Estimated by a model fitted to DFT

{"formula": "Im-3m Ir3Ge7(110) on Fm-3m Au(110)", "xc": "ML-predicted r2SCAN+rVV10", "work of separation [J/m²]": 2.16}
{"formula": "LaZn5 (10-10) [P6/mmm]/PrOI (001) [P4/nmm]", "xc": "ML-predicted r2SCAN+rVV10", "remark": "this method failed a lab check: work of separation", "work of separation [J/m²]": 0.46}
{"formula": "Na2Te (111) [Fm-3m]/Li2S (111) [Fm-3m]", "xc": "ML-predicted r2SCAN+rVV10", "work of separation [J/m²]": 0.3}
{"formula": "SrSn (001) [Cmcm]/YSi2 (101) [I41/amd]", "xc": "ML-predicted r2SCAN+rVV10", "work of separation [J/m²]": 1.14}
{"formula": "AlGaN2 (100) [Pmc21] [wurtzite (11-20)]/CaWO4 (001) [I41/a]", "xc": "ML-predicted r2SCAN+rVV10", "work of separation [J/m²]": 2.33}
{"formula": "NiAs (10-10) [P63/mmc]/ScNiSb (110) [F-43m]", "xc": "ML-predicted r2SCAN+rVV10", "remark": "this method failed a lab check: work of separation", "work of separation [J/m²]": 1.93}
{"formula": "BAs (110) [F-43m]/K2SnCl6 (110) [Fm-3m]", "xc": "ML-predicted r2SCAN+rVV10", "work of separation [J/m²]": 0.46}
{"formula": "Ag (100) [Fm-3m]/LaH2 (110) [Fm-3m]", "xc": "ML-predicted r2SCAN+rVV10", "work of separation [J/m²]": 1.35}
{"formula": "Li (111) [Im-3m]/Ti5Si3 (0001) [P63/mcm]", "xc": "ML-predicted r2SCAN+rVV10", "work of separation [J/m²]": 1.88}
{"formula": "Ti8C5 (01-15) [R-3m]/FePd (001) [P4/mmm]", "xc": "ML-predicted r2SCAN+rVV10", "work of separation [J/m²]": 4.53}
{"formula": "Hf2Ge (101) [I4/mcm]/BaCu2S2 (100) [Pnma]", "xc": "ML-predicted r2SCAN+rVV10", "remark": "this method failed a lab check: work of separation", "work of separation [J/m²]": 2.82}
{"formula": "Bi2TeO6 (110) [Cmce]/La2Si2O7 (001) [P21/c]", "xc": "ML-predicted r2SCAN+rVV10", "work of separation [J/m²]": 1.83}
{"formula": "Au (100) [Fm-3m]/Co2FeAl (100) [Fm-3m]", "xc": "ML-predicted r2SCAN+rVV10", "work of separation [J/m²]": 3.99}
{"formula": "ZrNi3 (10-10) [P63/mmc]/TiB2 (10-11) [P6/mmm]", "xc": "ML-predicted r2SCAN+rVV10", "work of separation [J/m²]": 4.53}
{"formula": "I4/mmm TiH2(112) on Fm-3m CaF2(110)", "xc": "ML-predicted r2SCAN+rVV10", "remark": "this method failed a lab check: work of separation", "work of separation [J/m²]": 0.92}
{"formula": "Fm-3m YB12(100) on R-3m Bi3Se4(0001)", "xc": "ML-predicted r2SCAN+rVV10", "work of separation [J/m²]": 1.34}
{"formula": "TiRu (111) [Pm-3m]/Zr3AlN (001) [Cmcm]", "xc": "ML-predicted r2SCAN+rVV10", "work of separation [J/m²]": 4.08}
{"formula": "Pm-3m ZrRu(100) on P-3m1 Ag2F(10-10)", "xc": "ML-predicted r2SCAN+rVV10", "work of separation [J/m²]": 3.81}
{"formula": "Tc (0001) [P63/mmc]/TaTe2 (20-1) [C2/m]", "xc": "ML-predicted r2SCAN+rVV10", "work of separation [J/m²]": 1.67}
{"formula": "PaAs (100) [Fm-3m]/Ge (111) [Fd-3m]", "xc": "ML-predicted r2SCAN+rVV10", "remark": "this method failed a lab check: work of separation", "work of separation [J/m²]": 1.58}
{"formula": "LaZn5 (10-10) [P6/mmm]/SrAg5 (11-21) [P6/mmm]", "xc": "ML-predicted r2SCAN+rVV10", "work of separation [J/m²]": 1.95}
{"formula": "Pm-3m Ti3AlN(110) on P63/mmc Hf2S(10-10)", "xc": "ML-predicted r2SCAN+rVV10", "work of separation [J/m²]": 3}
{"formula": "R-3m PdCoO2(0001) on Fm-3m PbS(111)", "xc": "ML-predicted r2SCAN+rVV10", "remark": "this method failed a lab check: work of separation", "work of separation [J/m²]": 1.44}
{"formula": "W (111) [Pm-3n]/PtSe2 (0001) [P-3m1]", "xc": "ML-predicted r2SCAN+rVV10", "work of separation [J/m²]": 2.75}
{"formula": "Cmcm FeAl6(111) on Aea2 Si2CN4(100)", "xc": "ML-predicted r2SCAN+rVV10", "remark": "this method failed a lab check: work of separation", "work of separation [J/m²]": 1.52}
{"formula": "PtSn (10-10) [P63/mmc]/TlBr (110) [Pm-3m]", "xc": "ML-predicted r2SCAN+rVV10", "remark": "this method failed a lab check: work of separation", "work of separation [J/m²]": 0.79}
{"formula": "BeO (10−10)–Ir (111) interface", "xc": "ML-predicted r2SCAN+rVV10", "remark": "this method failed a lab check: a work of adhesion's change between two substrates", "work of separation [J/m²]": 0.79}
{"formula": "TiSi2 (010) [Fddd]/YOF (0001) [R-3m]", "xc": "ML-predicted r2SCAN+rVV10", "remark": "this method failed a lab check: work of separation", "work of separation [J/m²]": 0.61}
{"formula": "Si3Ge (110) [P-4m2] [diamond structure (100)]/CaI2 (0001) [P-3m1]", "xc": "ML-predicted r2SCAN+rVV10", "work of separation [J/m²]": 0.23}
{"formula": "Pm-3m YbHg(110) on I4/mmm TiAl3(101)", "xc": "ML-predicted r2SCAN+rVV10", "work of separation [J/m²]": 2.31}
{"formula": "Cmcm ScGe(001) on Pm-3n V3Sn(110)", "xc": "ML-predicted r2SCAN+rVV10", "work of separation [J/m²]": 3.42}
{"formula": "TbAs (100) [Fm-3m]/CaHBr (001) [P4/nmm]", "xc": "ML-predicted r2SCAN+rVV10", "remark": "this method failed a lab check: work of separation", "work of separation [J/m²]": 0.29}